A fitted model's guesses (not first-principles results)

Formula; Symmetry; Method; Remark; Result
BeTe (001) covered by Ta2AlC; -; ML-r2SCAN with HSE06 band edges; this method failed a lab check; n-type SBH 1.73 eV
rhombohedral Bi3Sb2S2(0001) slab; R-3m, rhombohedral; an ML model of the study of adsorption in HSE06+D4 (starting from r2SCAN's structures); -; OH adsorption energy (HSE06+D4) 0.34 eV